Calculated results with some random noise added

- 4H-SiC, Ti on Si's site next to a vacancy of C: approximate HSE06 (0/-1) level measured from the valence band maximum 2.13 eV
- HfO2 [Pca21], Zr_Hf substitution next to a Hf vacancy: approximate HSE06 (remark: Zr_Hf–v_Hf(0) has rearranged away from the named sites; the host may rearrange around Zr_Hf–v_Hf(0); the host may rearrange around Zr_Hf–v_Hf(-1); Zr_Hf–v_Hf can rearrange into a lower defect) 0/-1 level, VBM-referenced 2.03 eV
- α-Al2O3, C on Al's site: approximate HSE06 ε(+1/0) referenced to the valence band edge 5.18 eV
- β-Si3N4, single C atom replacing Si directly beside P at a site normally held by Si: approximate HSE06 (remark: C_Si–P_Si(-5) can rearrange into a lower defect; C_Si–P_Si(-5) has rearranged away from the named sites; the host may rearrange around C_Si–P_Si(-5); C_Si–P_Si(-5) may not be converged; some electrons of C_Si–P_Si(-5) may be the host's own) location of ε(-3/-5) above the valence band edge 5.39 eV
- α-quartz SiO2, B_Si-C_O pair: approximate HSE06 (remark: B_Si–C_O(-3) has rearranged away from the named sites; B_Si–C_O(-3) may not be converged) transition level for -2/-3 relative to the VBM 6.52 eV